Machine-learning estimates for known or invented materials (not calculations)

Calculations on a neutral Te monovacancy in Rb4Cs2Te2S5 [P4/mbm, no. 127] (tellurium-rich environment) with ML-r2SCAN+rVV10 yield a formation enthalpy of 1.10 eV.

Calculations on a neutral Ni monovacancy in Zr2Mn4Ga6NiPt3 [C2/m, no. 12] (nickel-rich environment) with ML-r2SCAN yield a formation enthalpy of 1.48 eV.

Calculations on a neutral Si vacancy in Si16C17 [P31m] (Si-rich) with ML-r2SCAN yield a formation enthalpy of 4.08 eV.

Calculations on a neutral Pd monovacancy in ScZrPd2 [Fm-3m, no. 225] (palladium-rich environment) with ML-r2SCAN yield a formation enthalpy of 1.97 eV.